Values estimated by a neural network (not calculations).

| formula | space group | system | functional | remark | result |
|---|---|---|---|---|---|
| CaSbAsO6 | No. 149 | at 300 K | ML-r2SCAN+rVV10 | - | lattice thermal conductivity κ_l in the absence of isotopic disorder 13.3 W/(m·K) |
| Li7Mg2ZnTcO8 | P-31m | at 300 K | ML-r²SCAN | - | lattice thermal conductivity κ_l in the absence of isotopic disorder 5.8 W/(m·K) |
| zirconium | No. 191 | In as a dilute alloying solute | ML-r²SCAN | - | impurity solution energy relative to its pure element -0.85 eV |
| Sc3W8N16 (scandium tungsten nitride) | No. 166 | (01-12)-oriented surface | ML-RPBE | - | adsorption energy of CO calculated with the RPBE functional -1.63 eV |
| a-HfO2–Ru3Ti interface, with 4.5 interfacial O atoms per nm² | - | - | ML-r²SCAN | a learned potential made the glass | unrelaxed W_sep 3.26 J/m^2 |
| Rh3H (rhodium hydride) | No. 194 | - | ML-r²SCAN | - | predicted E_g 0.00 eV |
| Cmc21 Ge2ON2(110)/P42/nmc HfO2(101) heterostructure | - | - | ML-r2SCAN+rVV10 with HSE06 band edges | - | valence band offset of the film with respect to the substrate 0.73 eV |
| ThZn2Sn2Br2O7 | R3c | interstitial H | ML-HSE | further charges may be stable | E(0/−1) - E_VBM 2.99 eV |